# Output of a DFT surrogate for real and hypothetical materials (not simulated directly)

crystal & space group & system & theory & remark & result \\
\hline
β-Lu$_{2}$O$_{3}$/β-AlGaO$_{3}$ heterojunction, coherently strained to (−201)-oriented β-Ga$_{2}$O$_{3}$ & - & - & an ML model of a dielectric-dependent hybrid with spin–orbit coupling & this method failed a lab check & conduction band step from β-Lu$_{2}$O$_{3}$ to β-AlGaO$_{3}$ -0.89 eV \\
Fd-3m ZrW2(100) on P2/c MgWO4(010) & - & - & ML-r2SCAN+rVV10 & this method failed a lab check & work of interfacial separation 2.10 J/m2 \\
Mo$_{3}$S$_{4}$/CdSe(0001) & - & - & ML-r2SCAN with HSE06 band edges & this method failed a lab check & n-type barrier height -0.04 eV \\
LaSc0.25In0.75O3/LaGa0.25Sc0.75O3 on KTa0.25Nb0.75O3(001) & - & - & an ML model of a dielectric-dependent hybrid with spin–orbit coupling & this method failed a lab check & conduction band step from LaSc$_{0.25}$In$_{0.75}$O$_{3}$ to LaGa$_{0.25}$Sc$_{0.75}$O$_{3}$ 0.74 eV \\
CoAl(110) on LaInO3(001) (orthorhombic perovskite structure) & - & - & ML-r2SCAN+rVV10 with HSE06 band edges & - & n-type barrier height 1.26 eV \\
Y$_{2}$Ni$_{17}$ & R-3m & - & ML-r²SCAN & - & shear modulus G 83 GPa \\
NbWNi$_{6}$ & P4/mmm & - & ML-r²SCAN & - & shear modulus G 97 GPa \\
Ta6Ti4Pb6O19 & I4/mmm & neutral O vacancy, O-rich & ML-r2SCAN+U & - & E$_{f}$ 5.42 eV \\
SmSbTe & P4/nmm & - & ML-r2SCAN+rVV10 & - & shear modulus G 37.7 GPa \\
In$_{7}$BSe$_{20}$(31-1) & Cm & - & ML-r2SCAN+rVV10 & - & surface formation energy 0.26 J/m2 \\
HfFeRhAl & F-43m & - & ML-HSE & - & ε$_{inf}$ 24.9 \\
In0.4375Ga0.5625As0.25P0.75/In0.25Al0.75As0.8125Sb0.1875 on In0.25Al0.75As(001) & - & - & ML-HSE06 with spin–orbit coupling & this method failed a lab check & valence band step from In$_{0.25}$Al$_{0.75}$As$_{0.8125}$Sb$_{0.1875}$ to In$_{0.4375}$Ga$_{0.5625}$As$_{0.25}$P$_{0.75}$ -0.20 eV \\
Ca$_{3}$(BO$_{3}$)P & P6$_{3}$/mmc & lithium incorporated on the calcium sublattice & ML-DD-RSH-CAM & further charges may be stable & ε(0/−1) − E$_{v}$ 0.77 eV \\
RaSrHfTeRhO$_{9}$ & C2 & - & ML-r²SCAN & - & ε(0) 14.5 \\
Na(110) on top of MoC(10−11) (tungsten carbide structure) & - & - & ML-r2SCAN+rVV10 & this method failed a lab check & work of separation (WoS) 1.22 J/m2 \\
interface between crystalline TiW and amorphous Al$_{2}$O$_{3}$ & - & - & ML-r²SCAN & a learned potential made the glass & unrelaxed work of separation 3.61 J/m2 \\